Estimated by a model fitted to DFT

Q: What does ML-HSE give for the iron-carbon pair ($\mathrm{Fe_{i}}$–$\mathrm{C_{O}}$) in α-quartz silicon(IV) oxide?
A: The binding energy (isolated defects minus complex) for $\mathrm{C_{O}}$[0] + $\mathrm{Fe_{i}}$[0] ⇌ ($\mathrm{C_{O}}$–$\mathrm{Fe_{i}}$)[0] is 2.74 eV.

Q: What does ML-HSE give for the phosphorus-calcium pair ($\mathrm{P_{Hf}}$–$\mathrm{Ca_{Hf}}$) in monoclinic hafnium(IV) oxide (remark: shallow levels aren't counted)?
A: The double donor level (2+/+) above E$_v$ is 0.21 eV.

Q: What does ML-r²SCAN give for the yttrium–vacancy pair moving on the zinc sublattice in cubic zinc telluride (ZnTe) (F$\bar{4}$3m) (zinc-blende, q = -1)?
A: The migration barrier is 1.56 eV.

Q: What does surrogate r²SCAN give for interstitial iron ($\mathrm{Fe_{i}}$) diffusion in cubic red copper oxide (Cu$_2$O) (Pn$\bar{3}$m) (cuprite, q = +3)?
A: The migration barrier is 0.62 eV.

Q: What does ML-estimated HSE give for the hydrogen-copper pair ($\mathrm{H_{i}}$–$\mathrm{Cu_{i}}$) in α-quartz germanium(IV) oxide (P3$_1$21) (remark: shallow levels aren't counted)?
A: The transition level (2+/0) above E$_v$ is 3.32 eV.

Task: estimate the ML-HSE result for the phosphorus-calcium pair ($\mathrm{P_{In}}$–$\mathrm{Ca_{In}}$) in zinc-blende indium monophosphide (F$\bar{4}$3m) (remark: shallow levels aren't counted).
Answer: acceptor level (0/-) above E$_v$ 1.33 eV

Task: estimate the ML-predicted HSE result for the chromium-carbon pair ($\mathrm{Cr_{i}}$–$\mathrm{C_{N}}$) in hexagonal gallium mononitride.
Answer: binding energy (isolated defects minus complex) for p-type limit, E$_F$ = E$_v$ 1.25 eV

Q: What does estimated HSE give for the sodium-lutetium pair ($\mathrm{Na_{Ti}}$–$\mathrm{Lu_{Ti}}$) in rutile titanium(IV) oxide (P4$_2$/mnm) (remark: shallow levels aren't counted)?
A: The acceptor level (0/-) above E$_v$ is 0.45 eV.

Q: What does estimated HSE give for Al on Si's site next to interstitial Na in 3C-SiC (F-43m)?
A: The binding energy (isolated defects minus complex) for $\mathrm{Al_{Si}}$[-] + $\mathrm{Na_{i}}$[+] ⇌ ($\mathrm{Al_{Si}}$–$\mathrm{Na_{i}}$)[0] is 0.65 eV.

Task: estimate the ML-HSE result for the zinc-nickel pair ($\mathrm{Zn_{i}}$–$\mathrm{Ni_{i}}$) in zinc-blende ZnSe (remark: shallow levels aren't counted).
Answer: triple donor level (3+/2+) above E$_v$ 0.12 eV

Q: What does ML-estimated HSE give for the phosphorus-magnesium pair ($\mathrm{P_{As}}$–$\mathrm{Mg_{Ga}}$) in zinc-blende gallium monoarsenide?
A: The binding energy (isolated defects minus complex) for $\mathrm{Mg_{Ga}}$[-] + $\mathrm{P_{As}}$[0] ⇌ ($\mathrm{Mg_{Ga}}$–$\mathrm{P_{As}}$)[-] is 0.19 eV.

Q: What does estimated HSE give for the vacancy-phosphorus pair ($\mathrm{Va_{O}}$–$\mathrm{P_{O}}$) in cassiterite (tin(IV) oxide) (remark: shallow levels aren't counted)?
A: The double donor level (2+/+) above E$_v$ is 1.28 eV.

Task: estimate the estimated HSE result for the selenium-phosphorus pair ($\mathrm{Se_{O}}$–$\mathrm{P_{O}}$) in cubic yttrium sesquioxide (Ia$\bar{3}$) (remark: shallow levels aren't counted).
Answer: transition level (3+/+) above E$_v$ 2.36 eV

Q: What does surrogate HSE give for an interstitial beryllium atom adjacent to substitutional vanadium in c-elemental silicon (remark: shallow levels aren't counted)?
A: The acceptor level (0/-) above E$_v$ is 1.1 eV.

Q: What does surrogate HSE give for the scandium-calcium pair ($\mathrm{Sc_{Al}}$–$\mathrm{Ca_{Al}}$) in wurtzite aluminium nitride (P6$_3$mc)?
A: The binding energy (isolated defects minus complex) for $\mathrm{Ca_{Al}}$[0] + $\mathrm{Sc_{Al}}$[0] ⇌ ($\mathrm{Ca_{Al}}$–$\mathrm{Sc_{Al}}$)[0] is 0.01 eV.

Q: What does ML-estimated HSE give for F on O's site next to interstitial Cu in θ-Al2O3 (C2/m) (remark: shallow levels aren't counted)?
A: The transition level (0/2-) above E$_v$ is 6.47 eV.

Task: estimate the estimated HSE result for W on Zr's site next to interstitial F in monoclinic ZrO2 (P21/c).
Answer: binding energy (isolated defects minus complex) for $\mathrm{W_{Zr}}$[+] + $\mathrm{F_{i}}$[-] ⇌ ($\mathrm{W_{Zr}}$–$\mathrm{F_{i}}$)[0] 0.4 eV

Task: estimate the ML-estimated r²SCAN result for interstitial ruthenium ($\mathrm{Ru_{i}}$) diffusion in cubic boron nitride (BN) (F$\bar{4}$3m) (zinc-blende, q = +2).
Answer: migration barrier 3.2 eV

Task: estimate the estimated HSE result for the titanium-tellurium pair ($\mathrm{Ti_{Ga}}$–$\mathrm{Te_{O}}$) in monoclinic gallium sesquioxide.
Answer: binding energy (isolated defects minus complex) for E$_F$ = E$_v$ + E$_g$/2 0.01 eV

Task: estimate the surrogate HSE result for the chromium-silicon pair ($\mathrm{Cr_{i}}$–$\mathrm{Si_{N}}$) in β-trisilicon tetranitride (P6$_3$/m).
Answer: binding energy (isolated defects minus complex) for $\mathrm{Si_{N}}$[-] + $\mathrm{Cr_{i}}$[-] ⇌ ($\mathrm{Si_{N}}$–$\mathrm{Cr_{i}}$)[2-] 0.88 eV

Q: What does surrogate HSE give for As on Mg's site next to Ge on Mg's site in MgO (Fm-3m) (remark: shallow levels aren't counted)?
A: The transition level (+/-) above E$_v$ is 4.71 eV.

Task: estimate the ML-estimated HSE result for the beryllium-carbon pair ($\mathrm{Be_{i}}$–$\mathrm{C_{Ge}}$) in germanium-I.
Answer: binding energy (isolated defects minus complex) for $\mathrm{C_{Ge}}$[0] + $\mathrm{Be_{i}}$[0] ⇌ ($\mathrm{C_{Ge}}$–$\mathrm{Be_{i}}$)[0] 0.95 eV

Q: What does ML-estimated HSE give for the indium-arsenic pair ($\mathrm{In_{Ca}}$–$\mathrm{As_{Ca}}$) in fluorite calcium difluoride (remark: shallow levels aren't counted)?
A: The transition level (3-/4-) above E$_v$ is 8.56 eV.

Q: What does surrogate HSE give for the potassium-carbon pair ($\mathrm{K_{i}}$–$\mathrm{C_{Zr}}$) in monoclinic ordered Hf$_{0.5}$Zr$_{0.5}$O$_2$ (Pc) (an ordered alloy) (remark: shallow levels aren't counted)?
A: The transition level (-/3-) above E$_v$ is 4.64 eV.